Estimates from a network trained on simulations for known or invented materials:

[ML-GW (G0W0 from r²SCAN)] Zr4Hf2Si3Ge9F54 in #1: estimated band gap = 8.17 eV